Surrogate-model predictions

Crystal, Theory, Remark, Work of separation W_sep [J/m^2]
orthorhombic Mo2C(101) covered by trigonal TiSe2(0001), ML-r²SCAN+rVV10, -, 2.07
cubic MgS(100) covered by triclinic HfZrO4(001) [baddeleyite (001)], ML-r²SCAN+rVV10, -, 1.79
tetragonal HfSiS(001) covered by cubic ScB12(100), ML-r²SCAN+rVV10, -, 1.23
orthorhombic CaPtO3(010) covered by tetragonal Ba2PbO4(112), ML-r²SCAN+rVV10, -, 2.59
Cmcm YGe3(010) on F-43m ZnTe(100), ML-r²SCAN+rVV10, this method failed a lab check: work of separation, 1.57
Na(110)/Mo2C(110), ML-r²SCAN+rVV10, "this method has passed no lab check, and failed one on pairs that react", 1.38
trigonal AlPO4(0001) covered by orthorhombic SrCO3(100), ML-r²SCAN+rVV10, -, 1.37
monoclinic NbSe3(10-1) covered by tetragonal Zr2Ni(101), ML-r²SCAN+rVV10, -, 2.61
trigonal Ac2O3(0001) covered by hexagonal YSi2(11-20), ML-r²SCAN+rVV10, this method failed a lab check: work of separation, 1.48
tetragonal TiGa3(001) covered by cubic CoSi(100), ML-r²SCAN+rVV10, -, 3.21
cubic Si(110) covered by hexagonal MoP(10-10), ML-r²SCAN+rVV10, this method failed a lab check: work of separation, 2.24
P4/mbm YB4(001) on P-3m1 Ta2C(10-10), ML-r²SCAN+rVV10, -, 5.36
tetragonal CdZnTe2(100) [zincblende (110)] covered by cubic RuTe2(110), ML-r²SCAN+rVV10, -, 0.8
cubic SrTiO3(110) covered by hexagonal Ti(10-10), ML-r²SCAN+rVV10, this method failed a lab check: work of separation, 2.83
SiC(110) (F-43m) covered by cubic NdSe(100), ML-r²SCAN+rVV10, this method failed a lab check: work of separation, 1.88
orthorhombic Ru2Si(001) covered by TaN(10-10) (P-62m), ML-r²SCAN+rVV10, -, 4.22